Properties predicted by machine learning for known or invented materials (not calculations)

[ML-r2SCAN] GaInTeO6 in P-31c, trigonal, evaluated at temperature T = 300 K: isotopically pure κ_ph = 13.3 W m-1 K-1
[ML-r2SCAN] VAuO4 in C2/c, monoclinic, evaluated at temperature T = 300 K: isotopically pure κ_ph = 5.6 W m-1 K-1
[ML-r2SCAN] Sn3AgLi9Se5O6 in P4mm, tetragonal: Tr(κ_L)/3 of the isotopically pure material at 300 K (BTE, r2SCAN functional) = 1.97 W m-1 K-1
[ML-r2SCAN+rVV10] Cs3AsTe3 in C2/c, temperature: 300: Tr(κ_L)/3 of the isotopically pure material at 300 K (BTE, r2SCAN functional) = 0.260 W m-1 K-1
[ML-r2SCAN] Ag2ZnSiTe4 in Pc, at 300 K: isotopically pure κ_ph = 0.88 W m-1 K-1
[ML-r2SCAN+rVV10] TlCuZrTe3 in P21/m, temperature: 300: Tr(κ_L)/3 of the isotopically pure material at 300 K (BTE, r2SCAN functional) = 0.71 W m-1 K-1
[ML-r2SCAN] W2YLiO8 in P2/c, monoclinic, evaluated at temperature T = 300 K: isotopically pure κ_ph = 1.82 W m-1 K-1
[ML-r2SCAN] AlMgRbS3 in Cmcm, orthorhombic, evaluated at temperature T = 300 K: isotopically pure κ_ph = 2.52 W m-1 K-1
[ML-r2SCAN] Al6BeTe8S2 in Pnma, orthorhombic: Tr(κ_L)/3 of the isotopically pure material at 300 K (BTE, r2SCAN functional) = 2.92 W m-1 K-1
[ML-r2SCAN+rVV10] MnBa2P2 in Ibam, orthorhombic, evaluated at temperature T = 300 K: isotopically pure κ_ph = 2.56 W m-1 K-1
[ML-r2SCAN+rVV10] Cd3Zn4Mg6S13 in I-42m, tetragonal, temperature: 300: Tr(κ_L)/3 of the isotopically pure material at 300 K (BTE, r2SCAN functional) = 8.2 W m-1 K-1
[ML-r2SCAN] Sr2SbF in I-42d: Tr(κ_L)/3 of the isotopically pure material at 300 K (BTE, r2SCAN functional) = 1.25 W m-1 K-1
[ML-r2SCAN] TaMg2Nd3O9 in P21/c, monoclinic, temperature: 300: Tr(κ_L)/3 of the isotopically pure material at 300 K (BTE, r2SCAN functional) = 3.5 W m-1 K-1
[ML-r2SCAN+U] Te3Fe2PtO9 in P63mc, hexagonal, evaluated at temperature T = 300 K: isotopically pure κ_ph = 2.34 W m-1 K-1
[ML-r2SCAN] MgBOF3 in P21/c, monoclinic, evaluated at temperature T = 300 K: isotopically pure κ_ph = 6.9 W m-1 K-1
[ML-r2SCAN+U] Al4CuZnO8 in F-43m, cubic, evaluated at temperature T = 300 K: isotopically pure κ_ph = 11.0 W m-1 K-1
[ML-r2SCAN+U] Mn2CoZnMgLiO8 in Cmc21, orthorhombic, evaluated at temperature T = 300 K: isotopically pure κ_ph = 13.7 W m-1 K-1
[ML-r2SCAN] Ga2PbO4 in Ama2, orthorhombic, evaluated at temperature T = 300 K: isotopically pure κ_ph = 1.21 W m-1 K-1
[ML-r2SCAN] MgAl2SiC3 in P2, at 300 K: isotopically pure κ_ph = 21.3 W m-1 K-1
[ML-r2SCAN+U] FeBa2O4 in P21/c, monoclinic, evaluated at temperature T = 300 K: isotopically pure κ_ph = 1.12 W m-1 K-1
[ML-r2SCAN] Ga10SrO16 in R3m, rhombohedral: Tr(κ_L)/3 of the isotopically pure material at 300 K (BTE, r2SCAN functional) = 2.47 W m-1 K-1
[ML-r2SCAN] YNaF6 in R-3, at 300 K: isotopically pure κ_ph = 1.29 W m-1 K-1
[ML-r2SCAN] Al5LiS8 in P-42m, tetragonal: Tr(κ_L)/3 of the isotopically pure material at 300 K (BTE, r2SCAN functional) = 15.0 W m-1 K-1
[ML-r2SCAN] TaGaO4 in Pbcn, orthorhombic, temperature: 300: Tr(κ_L)/3 of the isotopically pure material at 300 K (BTE, r2SCAN functional) = 8.1 W m-1 K-1